However they are worded, all statements below give machine-learned estimates of the named method's results, not calculations or measurements. Some random noise has been added.

Turning to interstitial vanadium at the Si(001) face beneath a layer of V3Ge (relaxed from COD 1538974) (remark: an idealized interface), the ML-predicted r2SCAN segregation energy (minimum dopant energy over interface sites minus its energy within the semiconductor) amounts to -2.2 eV.
Estimated relaxed work of separation (cost per unit area of detaching the film, with the impurity on the more favourable face) for the TiN(001)/TaN-ended Ta2N(-12-11) (ε-Fe2N structure) boundary decorated with Mg impurities at 1.1e15 cm⁻² (remark: this method has passed no lab check, and failed one on pairs that react) (ML-predicted r2SCAN+rVV10): 1.7 J/m2.
The table lists the ML-predicted HSE06 complex binding energy (sum of the two neutral formation energies minus that of the neutral pair) for one Cu atom in an interstitial position as a nearest neighbour of one F atom in an interstitial position in germanium as 0.9 eV.
Density functional theory with ML-predicted HSE06 puts the pair binding energy (neutral charge states, negative if unbound) for the Au_Si substitutional defect and the Pd-on-Si substitution on neighbouring sites in Si (Fd-3m) at 0.9 eV.
[ML-predicted HSE06] The pair stabilization energy (energy saved by combining two neutral defects into a neutral complex) for an added Cr atom on top of the layer trapped at an empty W lattice site in monolayer WSe2 is about 5.1 eV.
For a single S interstitial as a nearest neighbour of one Li atom in place of a host Zr atom in monoclinic ZrO2 (remark: all defects neutral), ML-predicted HSE06 gives the pair binding energy as 4.01 eV.
Result for a defect pair in Ge with Y on a host lattice site next to Au on a host lattice site, ML-predicted HSE06 level, neutral-pair binding energy: 1.7 eV.
In the ML-predicted HSE06 description of the Al interstitial held at the vacancy-dopant cluster Sb4V in silicon, the capture energy (drop in energy on adding one neutral interstitial to the neutral cluster) is 2.80 eV.
Q: What is the ML-predicted r2SCAN+rVV10 relaxed separation work for the Rh(111)/rock salt-type MgO(110) boundary decorated with O impurities at 4.0e14 cm⁻² (remark: this method failed a lab check: a work of adhesion's change between two substrates)? A: 2.0 J/m².
The ML-predicted r2SCAN+rVV10 data give the relaxed work of adhesion for CuZn(110) bonded to K2NiF4-type Sr2TiO4(001) with O at 5.5 atoms per nm² in between (remark: this method failed a lab check: a work of adhesion's change between two substrates) as 0.6 J/m2.
With ML-predicted r2SCAN, the segregation energy (final minus initial energy as the dopant leaves the semiconductor interior for the best interface site) for interstitial Mn at an interface site in the Zr2Si/Ge(111) stack (remark: an idealized interface) is -3.0 eV.
Q: What is the ML-predicted HSE06 binding energy (drop in energy from two distant neutral defects to one neutral pair) for an empty Si lattice site and Br on the C sublattice on neighbouring sites in 3C-SiC? A: 6.2 eV.
Method: ML-predicted r2SCAN+rVV10; property: relaxed interfacial work of separation; structure: N-ended ε-Fe2N-type Ta2N(11-21) covered first with 5.9e14 atoms/cm² of S and then with AgMg(110) (remark: this method has passed no lab check, and failed one on pairs that react); value: 1.0 J/m2.
